Output of a DFT surrogate (not calculations)

La<sub>2</sub>SnS<sub>4</sub> in C2/m by ML-r²SCAN shifted to the HSE06 gap + SOC => long-wavelength refractive index 2.74
C<sub>10</sub>H<sub>8</sub>N<sub>2</sub>O<sub>6</sub>V<sub>2</sub>Co in P-1 by ML-r²SCAN+rVV10 => longitudinal sound velocity 4.37 km s⁻¹
SmAlO<sub>2</sub>S in P4mm, at 300 K by ML-r²SCAN => percentage of κ<sub>lat</sub> carried by phonon coherences 0.8
BaTi5ZnO12 in P-1 by ML-r²SCAN => DOS effective mass m<sub>d</sub>* of the conduction band 7.8 m_e
amorphous Hf70Sr16Zr14 oxide by ML-r²SCAN with HSE06's shift (remark: a learned potential made the glass; this method failed a lab check) => n at 633 nm 2.033
HfNbIn2 in P4/mmm by ML-r²SCAN => abs. cross section per particle volume (small sphere in water, 400–700 nm) 14.9 μm²/μm³
TaCrMn<sub>4</sub> in F-43m by ML-r²SCAN => solar absorptivity of the opaque material 40.0 %
zinc chromate (ZnCrO<sub>4</sub>) in I4<sub>1</sub>/amd by ML-HSE06 => RI 2.06
Ta<sub>14</sub>NbRu in Cmmm by ML-r²SCAN => Im ε<sub>inter</sub> at ħω = 0.5 eV 101
(100) Sr4AsNSe surface in No. 107 by ML-r²SCAN => estimated surface band gap 0.83 eV
Ba<sub>3</sub>RuCo in Cmcm by ML-r²SCAN => density of states at the Fermi level 0.600 per eV per atom
La<sub>4</sub>CoCu<sub>3</sub> in Pm by ML-r²SCAN+rVV10 => √⟨v_F²⟩ 2.60 ×10⁵ m/s